Output of a DFT surrogate for materials that may not exist (not simulated directly).

| Compound | Space group | Case | Method | Remark | Result |
|---|---|---|---|---|---|
| Ca$_7$In$_5$Si$_7$IO$_{31}$ | Ia$\bar{3}$d, No. 230 | - | ML-HSE06 | - | estimated band gap 3.52 eV |
| Rb$_5$Tl$_9$ | P$\bar{6}$2m, No. 189 | (0001) face | ML-r²SCAN | - | surface energy 0.24 J/m² |
| ZrO2-ended barium zirconate (001) (cubic perovskite structure)–titanium nitride (001) interface | - | - | ML-r2SCAN+rVV10 with HSE06 band edges | - | electron barrier 0.72 eV |
| Sr$_5$Mg$_2$Zn | Cccm, No. 66 | - | ML-r²SCAN | - | estimated band gap 0.00 eV |
| Ga$_{0.875}$Al$_{0.125}$As/ZnTe$_{0.0625}$Se$_{0.9375}$ heterojunction, strained to GaAs (110) | - | - | ML-HSE06+SOC | this method failed a lab check | hole barrier from the first layer into the second 0.76 eV |
| CaCu$_2$P$_4$ | Fddd, No. 70 | paired Ca-on-Cu and Cu-on-Ca antisites, charge: 0 | ML-r²SCAN | - | energy to exchange two nearby atoms 2.87 eV |
| beryllium silicon nitride (120) grown on KHgF$_3$(110) | - | - | ML-r2SCAN+rVV10 with HSE06 band edges | - | valence offset (film less substrate) 0.18 eV |
| amorphous indium oxide on top of ML molybdenum diselenide | - | - | ML-r2SCAN with hybrid band edges | a learned potential made the glass; this method failed a lab check | electron barrier -1.35 eV |
| TaCoPd$_2$ | Amm2, No. 38 | - | ML-r²SCAN | - | estimated band gap 0.00 eV |
| KUTiO$_5$ | C2/c, No. 15 | (10$\bar{1}$) face, from the bulk band edges | ML-HSE06 | - | ionization energy 6.05 eV |
| In$_{0.125}$Al$_{0.0625}$Ga$_{0.8125}$As/InP$_{0.9375}$As$_{0.0625}$ heterojunction, strained to In$_{0.5}$Ga$_{0.5}$As (001) | - | - | ML-HSE06+SOC | this method failed a lab check | hole barrier from the first layer into the second 0.47 eV |
| CuInSiTe$_4$ | I$\bar{4}$, No. 82 | Cu on the Te site (Cu$_{Te}$) | ML-r2SCAN with HSE06 band edges | further charges may be stable | transition level above valence band (0/-1) 0.87 eV |
| calcium(100)/Bi$_2$TeO$_6$(010) Schottky contact | - | - | ML-r2SCAN+rVV10 with HSE06 band edges | this method failed a lab check | electron barrier 0.12 eV |
| Ca$_2$La$_2$Mg$_6$Zn$_6$Cu | Immm, No. 71 | - | ML-r²SCAN | - | bulk modulus 46.7 GPa |
| CaHgTi2O6 | Pmc21 | (110) surface | ML-r²SCAN | - | ionization energy 6.55 eV |
| amorphous Zr71La17Y8Al4 oxide | - | - | ML-r²SCAN | a learned potential made the glass | static dielectric constant 23.3 |
| P-Hf-Sr-O-N glass (cation ratio P:Hf:Sr = 71:16:13, N/(N+O) = 0.5) | - | - | ML-r²SCAN | a learned potential made the glass | static dielectric constant 9.4 |
| glassy Fe–La (92 at.% Fe and 8 at.% La) | - | - | ML-r²SCAN | a learned potential made the glass; the modulus is about 15% above a fully relaxed glass's | Young's modulus 108 GPa |
| SnPd$_6$Ga | Cmmm, No. 65 | - | ML-HSE06 | - | estimated band gap 0.00 eV |
| Ti$_2$AlN(10$\bar{1}$0)/Na$_2$PtO$_2$(010) Schottky contact | - | - | ML-r2SCAN+rVV10 with HSE06 band edges | this method failed a lab check | electron barrier 1.17 eV |
| Hf$_3$Co$_2$SiPb | P4mm, No. 99 | - | ML-r²SCAN | - | plasma frequency 2.62 eV |
| ScNiGa$_2$/indium phosphide (001) contact | - | - | ML-r2SCAN with HSE06 band edges | this method failed a lab check | electron barrier 0.20 eV |
| Zn3BeSe4 | I-42m | Se on Zn's site | ML-HSE06 | further charges may be stable | transition level above valence band (+1/0) 0.63 eV |
| Y8Ni8RuBi7 | F-43m | - | ML-HSE06 | - | estimated band gap 0.00 eV |
| In$_{0.375}$Al$_{0.625}$As$_{0.6875}$P$_{0.3125}$/Zn$_{0.75}$Hg$_{0.25}$S heterojunction, strained to ZnSe (001) | - | - | ML-HSE06+SOC | this method failed a lab check | electron barrier from the first layer into the second -0.56 eV |
| In$_{0.25}$Al$_{0.5625}$Ga$_{0.1875}$P/InP$_{0.9375}$As$_{0.0625}$ heterojunction, strained to In$_{0.25}$Ga$_{0.75}$P (001) | - | - | ML-HSE06+SOC | this method failed a lab check | hole barrier from the first layer into the second -0.62 eV |
| Zn$_3$Cu$_3$Te$_2$O$_{12}$ | Fm$\bar{3}$m, No. 225 | - | ML-r²SCAN | - | mean lattice thermal conductivity with one isotope of each element at 300 K by the Boltzmann equation in r2SCAN 2.95 W/(m K) |
| Y$_6$Sc$_6$Nb$_5$In$_6$O$_{12}$ | C2, No. 5 | - | ML-r²SCAN | without LO-TO splitting | highest zone-center phonon 592 cm⁻¹ |
| Sc2GeSe4 | Fd-3m | - | ML-r²SCAN | - | mean linear thermal expansion at 300 K 10.5 ppm/K |
| ordered Ga$_{0.5}$Al$_{0.5}$N | P3m1, No. 156 | Ca-on-Ga substitution (Ca$_{Ga}$) | ML-r2SCAN with HSE06 band edges | further charges may be stable | transition level above valence band (+1/0) 0.35 eV |
| Ge in Cu at 450 K | - | - | ML-r²SCAN | - | free energy of segregation to grain boundaries -0.40 eV |
| K$_2$NpMoO$_6$ | Fm$\bar{3}$m, No. 225 | - | ML-r²SCAN | - | shear modulus 93 GPa |